ML estimates for possibly hypothetical materials (not first-principles results):

At the ML-r2SCAN+U level, KSi2V3O9 (P63/mmc) (remark: without LO-TO splitting) shows a highest-frequency Γ mode without LO–TO splitting of 1080 cm-1.
According to ML-RPBE, the (1-10) surface of Pd4Cr7 (P-1) has a RPBE-calculated sulfur adsorption energy ΔE_S* of -2.2 eV.
At the ML-r2SCAN with HSE06 band edges level, the H$_\text{i}$ defect in triclinic ZrGe$_{4}$O$_{10}$ (No. 2) (remark: further charges may be stable) shows an acceptor ionization energy (0/-1) of 4.3 eV.
At the ML-r²SCAN level, monoclinic Sr$_{2}$Zr$_{2}$USO$_{12}$ (No. 4) shows a static k value of 15.
According to ML-r²SCAN, the V$_\text{Ca}^{0}$ defect in orthorhombic Ca$_{2}$Au$_{5}$B$_{4}$ (No. 69) (Ca-rich) has an E$_{f}$ of 2.9 eV.
At the ML-r²SCAN level, Ba3Hf2AgSn (P-1) shows an incompressibility of 28 GPa.
According to ML-r2SCAN+rVV10, NdN (100) (Fm$\bar{3}$m) grown on Ta$_{2}$N (10$\bar{1}$0) (P$\bar{3}$1m) (remark: this method failed a lab check) has a work of separation W$_{sep}$ of 2.7 J/m2.
At the ML-r2SCAN, quasi-harmonic to first order level, orthorhombic YF$_{3}$ (yttrium fluoride) (No. 62) shows a mean linear thermal expansion coefficient at room temperature from r2SCAN of 14 ppm/K.
According to ML-r²SCAN, cubic CaNi$_{4}$Cd (No. 216) has a G-modulus of 55 GPa.
At the ML-r2SCAN+rVV10 with HSE06 band edges level, the PtO$_{2}$ (010) (Pnnm)/SnO$_{2}$ (100) (P4$_{2}$/mnm) heterojunction, fit 3 shows a valence-band edge of PtO$_{2}$ above that of SnO$_{2}$ of 1.2 eV.
According to ML-r2SCAN+rVV10, melt-quenched amorphous Si$_{0.56}$Al$_{0.25}$K$_{0.1}$Ti$_{0.09}$O$_{x}$ (remark: a learned potential made the glass) has a Young's modulus of 63 GPa.
According to ML-r2SCAN+rVV10 with HSE06 band edges, Ia-3 Mg3P2(100) on Pmc21 AlInN2(100) [wurtzite (11-20)] has a valence-band edge of Mg$_{3}$P$_{2}$ above that of AlInN$_{2}$ of 0.7 eV.